According to ML-r²SCAN+rVV10 with HSE06 band edges, ML h-BN/Mo(100) (remark: this method failed a lab check) has a Schottky barrier height for electrons of 1.91 eV.
At the ML-r²SCAN+rVV10 with HSE06 band edges level, ML WSi$_2$N$_4$/ZrC(100) (remark: this method failed a lab check) shows a Schottky barrier height for electrons of 0.73 eV.
According to ML-r²SCAN+rVV10 with HSE06 band edges, monolayer Bi2Te3 on Ag(111) (remark: this method failed a lab check) has a Schottky barrier height for electrons of -0.83 eV.
At the ML-r²SCAN+rVV10 with HSE06 band edges level, ML SnSe/Cu(110) (remark: this method failed a lab check) shows a Schottky barrier height for electrons of 0.56 eV.
At the ML-r²SCAN+rVV10 with HSE06 band edges level, monolayer MoSi2N4 on IrTe2 (remark: this method failed a lab check) shows a Schottky barrier height for electrons of 1.37 eV.
According to ML-r²SCAN+rVV10 with HSE06 band edges, ML α-In$_2$Se$_3$ (tetrahedral In down)/As(01-12) (remark: this method failed a lab check) has a Schottky barrier height for electrons of 0.53 eV.
At the ML-r²SCAN+rVV10 with HSE06 band edges level, ML GeSe/Ru(0001) (remark: this method failed a lab check) shows a Schottky barrier height for electrons of 0.81 eV.
According to ML-r²SCAN+rVV10 with HSE06 band edges, ML HfSe$_2$/Ta(111) (remark: this method failed a lab check) has a Schottky barrier height for electrons of 0.29 eV.
At the ML-r²SCAN+rVV10 with HSE06 band edges level, ML PtTe$_2$/RhTe$_2$ (remark: this method failed a lab check) shows a Schottky barrier height for electrons of 0.74 eV.
According to ML-r²SCAN+rVV10 with HSE06 band edges, monolayer GeS on graphite (remark: this method failed a lab check) has a Schottky barrier height for electrons of 1.55 eV.
According to ML-r²SCAN+rVV10 with HSE06 band edges, ML SnSe$_2$/TiC(100) (remark: this method failed a lab check) has a Schottky barrier height for electrons of 0.08 eV.
According to ML-r²SCAN+rVV10 with HSE06 band edges, ML phosphorene/CoSi$_2$(111) (remark: this method failed a lab check) has a Schottky barrier height for electrons of 0.56 eV.
According to ML-r²SCAN+rVV10 with HSE06 band edges, ML MoSSe (S side down)/Al(110) (remark: this method failed a lab check) has a Schottky barrier height for electrons of 0.27 eV.
According to ML-r²SCAN+rVV10 with HSE06 band edges, monolayer antimonene on Mg(10-10) (remark: this method failed a lab check) has a Schottky barrier height for electrons of 0.65 eV.
According to ML-r²SCAN+rVV10 with HSE06 band edges, monolayer MoSSe (S side down) on TaN(110) (remark: this method failed a lab check) has a Schottky barrier height for electrons of 0.52 eV.
At the ML-r²SCAN+rVV10 with HSE06 band edges level, ML phosphorene/Ti$_2$CCl$_2$ (remark: this method failed a lab check) shows a Schottky barrier height for electrons of 0.81 eV.
According to ML-r²SCAN+rVV10 with HSE06 band edges, monolayer BiOBr on CoSi2(110) (remark: this method failed a lab check) has a Schottky barrier height for electrons of -0.16 eV.
At the ML-r²SCAN+rVV10 with HSE06 band edges level, ML phosphorene/Pd(111) (remark: this method failed a lab check) shows a Schottky barrier height for electrons of 0.50 eV.
At the ML-r²SCAN+rVV10 with HSE06 band edges level, monolayer MoSi2N4 on Sn(100) (remark: this method failed a lab check) shows a Schottky barrier height for electrons of 0.44 eV.
According to ML-r²SCAN+rVV10 with HSE06 band edges, ML Bi$_2$Te$_3$/ZrTe$_2$ (remark: this method failed a lab check) has a Schottky barrier height for electrons of -0.07 eV.
At the ML-r²SCAN+rVV10 with HSE06 band edges level, ML PtSe$_2$/PdTe$_2$ (remark: this method failed a lab check) shows a Schottky barrier height for electrons of 0.75 eV.
According to ML-r²SCAN+rVV10 with HSE06 band edges, ML SnS/Ru(0001) (remark: this method failed a lab check) has a Schottky barrier height for electrons of 0.82 eV.
At the ML-r²SCAN+rVV10 with HSE06 band edges level, ML Bi$_2$Te$_3$/W(100) (remark: this method failed a lab check) shows a Schottky barrier height for electrons of -0.59 eV.
According to ML-r²SCAN+rVV10 with HSE06 band edges, ML phosphorene/AuIn$_2$(111) (remark: this method failed a lab check) has a Schottky barrier height for electrons of 0.37 eV.